formula  theory  remark  n-type Schottky barrier height [eV]
I4/mcm TiSb2(110) on Pn-3m Cu2O(110)  ML-r²SCAN+rVV10 with HSE06 band edges  this method failed a lab check  0.8